We used a machine-learned model to estimate what the named method would give for every value below; these are not calculations or measurements. Some random noise has been added.

Result for the Li interstitial at the Ir2Si (Co2Si type)/Si(110) interface (remark: an idealized interface), ML-predicted r2SCAN level, best-site segregation energy (interface minus semiconductor interior): -0.7 eV.
ML-predicted r2SCAN bulk-to-interface transfer energy (dopant energy at the best interface site minus that in the semiconductor) for an interstitial H atom where Nb3Ga meets Si(111) (remark: an idealized interface): -1.1 eV.
For a system consisting of substitutional Bi on the Si site at the buried interface of Hf3Si2-covered Si(001) (remark: an idealized interface), the ML-predicted r2SCAN solute segregation energy (energy with the dopant at its preferred interface site less that with it in the semiconductor) is -1.0 eV.
In the case of the ZrCu5/Si(111) heterointerface hosting one Sb atom in place of a host Si atom (remark: an idealized interface), the best-site segregation energy (interface minus semiconductor interior) from ML-predicted r2SCAN is -0.67 eV.
As for an extra vanadium atom between lattice sites at the buried interface of TiCr2 (relaxed from COD 1525361)-covered Si(111) (remark: an idealized interface), the best-site segregation energy (interface minus semiconductor interior) with ML-predicted r2SCAN comes out at about -2.6 eV.
The value we adopt for the ML-predicted r2SCAN segregation energy (best interface site versus semiconductor bulk, negative values favour pile-up) of Ta at an interstitial site at the C49-TiSi2/SiGe(110) interface (remark: an idealized interface) is about -2.66 eV.
Based on ML-predicted r2SCAN, the segregation energy (final minus initial energy as the dopant leaves the semiconductor interior for the best interface site) for Si on the Ge sublattice at the Ir2Si (Co2Si type)/Ge(110) interface (remark: an idealized interface) is estimated at -0.55 eV.
[ML-predicted r2SCAN] The interfacial segregation energy (energy at the preferred interface site, taking the semiconductor interior as zero) for a substitutional N atom at the PtTe2/Si(110) interface (remark: an idealized interface) is -1.7 eV.
With ML-predicted r2SCAN, the segregation energy (best interface site versus semiconductor bulk, negative values favour pile-up) for the Co interstitial at the interface that Si(111) forms with Nb6C5 (remark: an idealized interface) is -2.6 eV.
Turning to an interface between PdSi and Si(110) containing a single Ni interstitial (remark: an idealized interface), the ML-predicted r2SCAN interfacial segregation energy amounts to about -1.0 eV.
